Machine-learning estimates for real and hypothetical materials.

[ML-r²SCAN+rVV10] ScSbS3 (space group R3c), at a temperature of 300 K: phonon thermal conductivity of the isotopically pure crystal = 2.25 W/m·K
[ML-r2SCAN] LaYZnPtO6 (space group Pbam), at 300 K: phonon thermal conductivity of the isotopically pure crystal = 4.0 W/m·K
[ML-r2SCAN] GeTe7O16 (space group P3_121), at a temperature of 300 K: phonon thermal conductivity of the isotopically pure crystal = 1.33 W/m·K
[ML-r²SCAN+U] nickel(II) metaphosphate (space group C2/c), at a temperature of 300 K: phonon thermal conductivity of the isotopically pure crystal = 5.7 W/m·K
[ML-r2SCAN] Ba4Ga8Ge15 (space group I-42m): lattice contribution to the thermal conductivity at 300 K (directional average, single isotope per element, r2SCAN + BTE) = 2.33 W/m·K
[ML-r2SCAN] Cs3BSe3O12 (space group P2_1/c), temperature: 300: lattice contribution to the thermal conductivity at 300 K (directional average, single isotope per element, r2SCAN + BTE) = 0.49 W/m·K
[ML-r2SCAN] Hf24MoW7N48 (space group P222_1): lattice contribution to the thermal conductivity at 300 K (directional average, single isotope per element, r2SCAN + BTE) = 5.5 W/m·K
[ML-r2SCAN] zinc gallium oxide (space group P6_3/mmc): lattice contribution to the thermal conductivity at 300 K (directional average, single isotope per element, r2SCAN + BTE) = 20.4 W/m·K
[ML-r2SCAN] CaZn2WN4 (space group Pmn2_1), at a temperature of 300 K: phonon thermal conductivity of the isotopically pure crystal = 10.3 W/m·K
[ML-r2SCAN] C6H9N15O4 (space group P-1), at a temperature of 300 K: phonon thermal conductivity of the isotopically pure crystal = 2.05 W/m·K
[ML-r²SCAN+rVV10] CrBiCl6 (space group C2/m), temperature: 300: lattice contribution to the thermal conductivity at 300 K (directional average, single isotope per element, r2SCAN + BTE) = 1.56 W/m·K
[ML-r²SCAN+rVV10] ZnBeTe2 (space group Cm), at a temperature of 300 K: phonon thermal conductivity of the isotopically pure crystal = 17.1 W/m·K
[ML-r²SCAN+rVV10] Li2ZrSe3 (space group C2/m): lattice contribution to the thermal conductivity at 300 K (directional average, single isotope per element, r2SCAN + BTE) = 1.68 W/m·K
[ML-r²SCAN+rVV10] RbHo2I7 (space group Pnma), at a temperature of 300 K: phonon thermal conductivity of the isotopically pure crystal = 0.301 W/m·K
[ML-r2SCAN] Cd2GaF7 (space group C2/m), at a temperature of 300 K: phonon thermal conductivity of the isotopically pure crystal = 2.13 W/m·K
[ML-r2SCAN] Gd2NBr3 (space group Pbcn), at a temperature of 300 K: phonon thermal conductivity of the isotopically pure crystal = 1.04 W/m·K